Surrogate-model predictions

Crystal	Symmetry	System	Method	Remark	Result
rutile TiO2	-	C_Ti-Ta_Ti pair	ML-estimated HSE06	-	reaction energy gain for C_Ti(+1) + Ta_Ti(+1) → C_Ti–Ta_Ti(+2) 0.17 eV
m-ZrO2	-	P on the O sublattice immediately neighbouring an interstitial F atom	ML-estimated HSE06	-	binding energy for E_F pinned at the host's own trapped hole's level -0.68 eV
diamond	-	Mg substituting for C next to a Cl atom at an interstitial site	ML-estimated HSE06	-	defect-pair binding energy for Mg_C(-1) + Cl_i(0) → Mg_C–Cl_i(-1) 4.36 eV
A-La2O3	-	C-on-O substitution with the Sn-on-La substitution as its nearest neighbour	estimated HSE06	-	binding energy in the neutral charge state 2.76 eV
3C-SiC	F-43m	nearest-neighbor pair of an extra, interstitial hydrogen atom and interstitial copper	ML-estimated HSE06	-	reaction energy gain for Cu_i(+1) + H_i(+1) → Cu_i–H_i(+2) -0.13 eV
rutile SnO2	-	Ge_Sn-N_i complex	surrogate HSE06	shallow levels aren't counted	ε(+3/+2) − E_V 0.6 eV
cuprite Cu2O	-	Zn in place of one Cu atom paired with Zr substituting for Cu	ML-HSE06	-	binding energy (positive if they attract) (Fermi level at mid-gap) -0.21 eV
cubic Y2O3	-	interstitial K next to interstitial O	ML-predicted HSE06	-	E_B (neutral) 3.49 eV
bixbyite In2O3	-	Ge on In's site next to interstitial K	ML-estimated HSE06	-	charge-conserving binding energy for Ge_In(+1) + K_i(+1) → Ge_In–K_i(+2) -0.14 eV
α-Al2O3	-	tungsten atom occupying an aluminum site paired with zinc on the aluminum site	estimated HSE06	-	energy gain upon W_Al(0) + Zn_Al(-1) → W_Al–Zn_Al(-1) 0.08 eV
wurtzite GaN	-	one C atom in place of a host Ga atom paired with one Na atom in an interstitial position at nearest-neighbour distance	ML-estimated HSE06	shallow levels aren't counted	ε(+2/0) − E_V 2.82 eV
beta-Si3N4	P63/m	C_Si substitution paired with Nb at a Si site	ML-HSE06	-	binding energy of the complex formed via C_Si(0) + Nb_Si(0) → C_Si–Nb_Si(0) 0.99 eV
wurtzite AlN	P63mc	O on N's site next to interstitial K	ML-estimated HSE06	shallow levels aren't counted	transition level above valence band (+2/0) 4.15 eV
sinoite (Si2N2O)	-	B_Si-Be_i complex	surrogate HSE06	-	binding energy of the complex formed via B_Si(-1) + Be_i(+2) → B_Si–Be_i(+1) 2.77 eV
α-CaF2	-	Cl interstitial next to a H_i interstitial	ML-HSE06	-	binding energy associated with Cl_i(+1) + H_i(+1) → Cl_i–H_i(+2) -0.03 eV
zircon-type HfSiO4	-	P on Hf's site next to Y on Hf's site	ML-predicted HSE06	shallow levels aren't counted	-2/-4 ionization level above the VBM 6.19 eV
β-Ga2O3	-	Hf_Ga-C_i pair	ML-estimated HSE06	-	binding energy (positive if they attract) (Hf_Ga(+1) + C_i(+1) → Hf_Ga–C_i(+2)) -0.48 eV
fcc Ni	-	vacancy-mediated C_Ni (V_Ni partner)	surrogate r2SCAN	-	migration barrier 1.23 eV
zinc-blende ZnSe	-	Sr on Zn's site next to interstitial H	ML-estimated HSE06	shallow levels aren't counted	E(+1/-1) − E_VBM 1.76 eV
α-quartz SiO2	P3221	one Sr atom in place of a host Si atom paired with the Sb-on-Si substitution at nearest-neighbour distance	ML-predicted HSE06	-	binding energy of the -1 complex 2.09 eV
zinc-blende GaP	-	Cr_i interstitial beside barium substituting for gallium	surrogate HSE06	-	binding energy of the -1 complex 0.33 eV
zircon, ZrSiO4	-	Re replacing a Zr atom paired with Sn in place of one Si atom	ML-predicted HSE06	shallow levels aren't counted	-1/-2 charge-state transition energy above the VBM 5.74 eV
germanium	-	Cu_i defect with a vacant Ge site as its nearest neighbour	surrogate HSE06	-	fixed-charge binding energy (q = 0) 1.17 eV
diamond cubic Si	Fd-3m	Ag atom occupying a Si site next to a C interstitial	ML-estimated HSE06	-	E_B (neutral) 1.44 eV